Surrogate-model predictions

Compound	Functional	Remark	Work of interfacial separation [J/m^2]
Fm-3m Ir(100) on P4/mmm CuAu(001)	ML-predicted r2SCAN+rVV10	-	4.68
PtGe2(110)/Y2C3(110)	ML-predicted r2SCAN+rVV10	-	2.1
Ir(111)/Co2MnSi(211)	ML-predicted r2SCAN+rVV10	-	4.92
NbSe2(0001)/tetragonal GeO2(101)	ML-predicted r2SCAN+rVV10	this method failed a lab check: work of separation	0.29